Estimates for ideal, clean interfaces

Within estimated r2SCAN+rVV10, Pt(001) on top of ZnAl₂O₄(001) (spinel structure) (remark: this method failed a lab check: a work of adhesion's change between two substrates) is found to have a work of separation of 1.56 J/m².
CoGe(100) [C2/m] on W(100) [Pm3̄n] was studied in estimated r2SCAN+rVV10, where its work of separation equals 4.64 J/m².
Nb₂C(100) [Pnma] on BaGeF₆(112̄0) [R3̄m] was studied in estimated r2SCAN+rVV10 (remark: this method failed a lab check: work of separation), where its work of separation equals 1.33 J/m².
Pt₂B(0001) [P6₃/mmc] on BaAl₂O₄(0001) [P6₃22] was studied in estimated r2SCAN+rVV10 (remark: this method failed a lab check: work of separation), where its work of separation equals 1.59 J/m².
Within estimated r2SCAN+rVV10, CaZrO₃(100) [Pnma] on Sc₂Te₃(001) [Fddd] is found to have a work of separation of 1.43 J/m².
Within estimated r2SCAN+rVV10, Pm-3m FeRh(100) on P63/mmc NiSb(10-11) is found to have a work of separation of 3.92 J/m².
Within estimated r2SCAN+rVV10, Nb₂GaC(0001) [P6₃/mmc] on ScAlN₂(010) [Pmc2₁] [wurtzite (10-10)] (remark: this method failed a lab check: work of separation) is found to have a work of separation of 2.54 J/m².
PrMg₂(110) [Fd3̄m] on RbSmO₂(0001) [R3̄m] was studied in estimated r2SCAN+rVV10 (remark: this method failed a lab check: work of separation), where its work of separation equals 0.25 J/m².
Co(0001) [P6₃/mmc] on Cs₂SnCl₆(111) [Fm3̄m] was studied in estimated r2SCAN+rVV10 (remark: this method failed a lab check: work of separation), where its work of separation equals 0.83 J/m².
Within estimated r2SCAN+rVV10, Ni₃P(110) [I4̄] on KMgF₃(100) [Pm3̄m] (remark: this method failed a lab check: work of separation) is found to have a work of separation of 0.51 J/m².
Within estimated r2SCAN+rVV10, ScS(100) [Fm3̄m] on MgB₂(0001) [P6/mmm] is found to have a work of separation of 3.09 J/m².
Au(111) [Fm3̄m] on GeF₂(101) [P2₁2₁2₁] was studied in estimated r2SCAN+rVV10 (remark: this method failed a lab check: work of separation), where its work of separation equals 0.56 J/m².
Within estimated r2SCAN+rVV10, MnIr(112) [P4/mmm] on La(0001) [P6₃/mmc] is found to have a work of separation of 3.36 J/m².
R-3m PtCoO2(11-20) on Cmcm TlI(001) was studied in estimated r2SCAN+rVV10 (remark: this method failed a lab check: work of separation), where its work of separation equals 0.95 J/m².
Within estimated r2SCAN+rVV10, Co₂FeAl(100) [Fm3̄m] on Nd₂O₂Se(011̄1) [P3̄m1] (remark: this method failed a lab check: work of separation) is found to have a work of separation of 1.8 J/m².
Within estimated r2SCAN+rVV10, NiAl(110) [Pm3̄m] on Ba₂PbO₄(110) [I4/mmm] (remark: this method failed a lab check: work of separation) is found to have a work of separation of 1.97 J/m².